However they are worded, all statements below give machine-learned estimates of the named method's results, not calculations or measurements. Some random noise has been added.

ML-HSE06 puts the binding energy of the complex (neutral defects, isolated defects minus complex) for a pair made of a bismuth atom occupying a germanium lattice site and hydrogen at an interstitial site in quartz-type GeO$_2$ at 2.0 eV.
With the ML-HSE06 functional, the binding energy (positive if they attract) (between neutral defects) for Ta at the La position complexed with N at the O position in hexagonal lanthana (P-3m1) works out to 4.2 eV.
The table lists the ML-r²SCAN+rVV10 work of separation (relaxed separated slabs minus the joined interface, per unit area, with the impurity on its preferred side) for the Ir(111)/HfO2(111) (baddeleyite type) boundary decorated with 1.1e15 oxygen atoms per square centimetre (remark: this method failed a lab check: a work of adhesion's change between two substrates) as 0.5 J/m^2.
Within the ML-r2SCAN approximation, the interface segregation energy (lowest-energy interface site minus semiconductor bulk site) for boron at a site normally held by Si at the plane of contact between Sc and SiGe(100) (remark: an idealized interface) takes the value about -0.6 eV.
With ML-r2SCAN, the segregation energy (energy change on moving the dopant from inside the semiconductor to its most stable interface site) for the Au/SiGe(100) heterointerface hosting a substitutional sulfur atom (remark: an idealized interface) is -1.9 eV.
If ML-r2SCAN is used for interstitial tungsten sitting between the amorphous Dy2O3 film and the SiGe(100) surface (remark: an idealized interface; a learned potential made the glass), the resulting segregation energy per dopant atom is about -2.8 eV.
The ML-r2SCAN result for the interfacial dopant segregation energy of an interstitial carbon atom placed at the In-on-Ge(100) interface (remark: an idealized interface) is -2.83 eV.
We report the ML-HSE06 binding energy of the complex (energy released on pairing) for neutral defects for Cd on Si's site next to N on Si's site in diamond cubic Si (Fd-3m) as 2.47 eV.
For a system consisting of S_Si-Se_Si in Si-I, the ML-HSE06 binding energy Eb (neutral pair from neutral constituents, positive = bound) is 2.6 eV.
With ML-r2SCAN, the segregation energy for an interface between PdSi and SiGe(110) containing one boron atom in place of a host Si atom (remark: an idealized interface) is about -0.4 eV.
ML-HSE06 | a Mg–Sn defect pair (Mg_Si–Sn_Zr) in zirconium(IV) silicate (I41/amd) | E_bind for neutral pair from neutral constituents (> 0 is attractive) | 0.3 eV
For reference, the ML-HSE06 interstitial trapping energy (energy before capture minus energy after, neutral charge states throughout) for a monovacancy with one C substituted in its first shell in diamond cubic Si (Fd-3m) with the sodium interstitial attached is about 3.74 eV.
System: substitutional antimony on the oxygen site paired with interstitial tungsten in tetragonal GeO2; functional: ML-HSE06; E_bind for neutral pair from neutral constituents (positive means attraction): about 0.5 eV.
This section concerns substitutional selenium at the buried interface of Pt2Ga3-covered Ge(100) (remark: an idealized interface), whose segregation energy per atom (most stable interface position minus a position inside the semiconductor) in ML-r2SCAN is -1.96 eV.
The entry for nitrogen occupying one Si site at the interface of Si(100) with an overlayer of amorphous Sc0.8Y0.2O1.5 (remark: an idealized interface; a learned potential made the glass) records the ML-r2SCAN segregation energy (dopant energy at the best interface site minus that inside the semiconductor) as -1.23 eV.
